Values estimated by a neural network for real and hypothetical materials (not calculations)

| compound | symmetry | functional | remark | predicted band gap [eV] |
|---|---|---|---|---|
| Cs$_3$K$_3$CaBr$_8$ | R-3m, rhombohedral | ML-DFT-HSE06 | - | 5.54 |
| Ti$_3$GeN | Pm-3m, cubic | ML-DFT-HSE06 | - | 0.00 |
| NaCoScCl$_6$ | C2, monoclinic | ML-DFT-HSE06 | - | 4.30 |
| Mg$_5$SnBr$_{12}$ | C2/m, monoclinic | ML-DFT-HSE06 | - | 3.93 |
| FeInO2Cl2 | Pmm2 | ML-DFT-HSE06 | - | 3.27 |
| Ca$_{16}$Bi$_{31}$InO$_{64}$ | Cm, monoclinic | ML-DFT-HSE06 | - | 2.86 |
| Na2Fe3S2Cl2O8F3 | P-1 | ML-DFT-HSE06 | - | 2.75 |
| Zr3AsN3 | P-31m | ML-DFT-HSE06 | - | 0.03 |
| K$_2$PaNpTe$_4$ | P2/m, monoclinic | ML-DFT-HSE06 | - | 0.00 |
| Ag$_2$NiCl$_3$F | Immm, orthorhombic | ML-DFT-HSE06 | - | 3.22 |
| Hg3Sb3AsPbO4 | P-1 | ML-G0W0 with spin-orbit coupling | - | 1.28 |
| Nb$_2$HBr$_4$F$_3$ | Immm, orthorhombic | ML-HSE06+D3 | - | 2.41 |
| double perovskite Sr$_2$ScSbO$_6$ | P2$_1$/c, monoclinic | ML-DFT-HSE06 | - | 5.77 |
| Ba$_2$Hf$_2$Ge$_3$O$_{12}$ | P2$_1$3, cubic | ML-DFT-HSE06 | - | 5.60 |
| HoHfNbO$_6$ | P2/c, monoclinic | ML-DFT-HSE06 | 4f levels left out | 5.23 |
| Ba$_2$GaTeIn$_5$ | Cmc2$_1$, orthorhombic | ML-DFT-HSE06 | - | 0.00 |